Values estimated by a neural network for materials that may not exist (not first-principles results):

- P63/mmc Ru(10-10) on I41/amd Mg2NF(001): ML-r2SCAN+rVV10 with HSE06 band edges (remark: this method failed a lab check) electron barrier 1.62 eV
- hexagonal Nb2GaC(0001) on a cubic Be2C(111) substrate: ML-r2SCAN+rVV10 with HSE06 band edges (remark: this method failed a lab check) electron barrier 1.02 eV
- TiSi2(021) (Cmcm) on a cubic ZrO2(110) substrate: ML-r2SCAN+rVV10 with HSE06 band edges (remark: this method failed a lab check) electron barrier 0.83 eV
- Pm-3m TiRu(110) on P21/m ZrS3(001): ML-r2SCAN+rVV10 with HSE06 band edges (remark: this method failed a lab check) electron barrier 0.05 eV
- orthorhombic Pd2B(010) on a cubic BaSnO3(100) substrate: ML-r2SCAN+rVV10 with HSE06 band edges (remark: this method failed a lab check) electron barrier 0.07 eV
- tetragonal Pt2Si(100) on a rhombohedral Ba3V2O8(0001) substrate: ML-r2SCAN+rVV10 with HSE06 band edges (remark: this method failed a lab check) electron barrier 3.65 eV
- cubic ScPd3(110) on a tetragonal InGaP2(100) [zincblende (110)] substrate: ML-r2SCAN+rVV10 with HSE06 band edges (remark: this method failed a lab check) electron barrier 1.01 eV
- cubic LaBi(100) on a tetragonal CuBSe2(101) substrate, fit 2: ML-r2SCAN+rVV10 with HSE06 band edges (remark: this method failed a lab check) electron barrier 1.45 eV
- Cmcm BaPd(010) on Fm-3m BaO(100): ML-r2SCAN+rVV10 with HSE06 band edges (remark: this method failed a lab check) electron barrier 0.17 eV
- hexagonal Hf5Ge3(10-10) on a cubic AgBr(100) substrate: ML-r2SCAN+rVV10 with HSE06 band edges (remark: this method failed a lab check) electron barrier 0.17 eV
- cubic Al(100) on a monoclinic La2SiO5(010) substrate: ML-r2SCAN+rVV10 with HSE06 band edges (remark: this method failed a lab check) electron barrier 1.98 eV
- rhombohedral Y2C(0001) on a cubic Ge(111) substrate: ML-r2SCAN+rVV10 with HSE06 band edges (remark: this method failed a lab check) electron barrier 0.53 eV
- hexagonal Pt2B(0001) on a cubic GaP(110) substrate: ML-r2SCAN+rVV10 with HSE06 band edges (remark: this method failed a lab check) electron barrier 1.27 eV
- cubic TbAs(100) on a cubic AlAs(111)A substrate, fit 2: ML-r2SCAN+rVV10 with HSE06 band edges (remark: this method failed a lab check; 4f levels left out) electron barrier 1.32 eV
- hexagonal Dy(10-11) on a cubic AlSb(100) substrate, fit 4: ML-r2SCAN+rVV10 with HSE06 band edges (remark: this method failed a lab check; 4f levels left out) electron barrier 0.82 eV
- tetragonal WSi2(001) on a cubic CdSe(100) substrate: ML-r2SCAN+rVV10 with HSE06 band edges (remark: this method failed a lab check) electron barrier 0.14 eV